Estimated by a model fitted to DFT

When vacancy-mediated Sb diffusion on the Al sublattice in θ-Al$_2$O$_3$ (space group C2/m) (1- charge state) is calculated with ML-predicted r2SCAN, the migration barrier is 3.07 eV.

When Ni hopping between interstitial positions in zircon-type HfSiO$_4$ (space group I4$_1$/amd) (1+ charge state) is calculated with ML-estimated HSE06, the migration barrier is 0.46 eV.

We ran surrogate r2SCAN on vacancy-mediated W diffusion on the Cd sublattice in CdTe (1- charge state) and found that its migration barrier is 1.64 eV.

When vacancy-mediated Cl diffusion on the As sublattice in GaAs (1+ charge state) is calculated with estimated r2SCAN, the migration barrier is 2.56 eV.

When As migration by the interstitial mechanism in LaAlO3 (space group R-3c) (rhombohedral, charge -1) is calculated with surrogate HSE06, the migration barrier is 0.98 eV.

When Cr hopping between interstitial positions in polar orthorhombic HfO$_2$ (space group Pca2$_1$) (2+ charge state) is calculated with estimated r2SCAN, the migration barrier is 2.86 eV.

We ran ML-estimated r2SCAN on vacancy-mediated W diffusion on the C sublattice in 4H-SiC (space group P6$_3$mc) (2+ charge state) and found that its migration barrier is 5.08 eV.

We ran ML-HSE06 on Bi migration by the interstitial mechanism in Cu2O (space group Pn-3m) (cuprite, charge +1) and found that its migration barrier is 0.56 eV.

We ran estimated r2SCAN on Co hopping between interstitial positions in monoclinic ZrO$_2$ (space group P2$_1$/c) (1+ charge state) and found that its migration barrier is 2.85 eV.

We ran ML-estimated r2SCAN on Cd migration by the vacancy mechanism in Y2O3 (space group Ia-3) (bixbyite, on Y's site, paired with a vacancy of Y, charge -4) and found that its migration barrier is 2.35 eV.

When vacancy-mediated Ag diffusion on the Sc sublattice in bixbyite Sc$_2$O$_3$ (space group Ia$\bar{3}$) (4- charge state) is calculated with estimated r2SCAN, the migration barrier is 2.51 eV.

We ran ML-estimated r2SCAN on Cu migration by the interstitial mechanism in WSe2 (space group P63/mmc) (bulk 2H, charge +2) and found that its migration barrier is 0.59 eV.

We ran estimated HSE06 on S migration by the interstitial mechanism in GeO2 (space group P3121) (α-quartz, charge -2) and found that its migration barrier is 0.55 eV.

When Al hopping between interstitial positions in hexagonal BN (space group P6$_3$/mmc) (1- charge state) is calculated with ML-r2SCAN, the migration barrier is 0.32 eV.

We ran estimated HSE06 on Al hopping between interstitial positions in ZnO (1+ charge state) and found that its migration barrier is 1.13 eV.

We ran estimated HSE06 on Br migration by the interstitial mechanism in SnO (space group P4/nmm) (tetragonal, charge -1) and found that its migration barrier is 0.26 eV.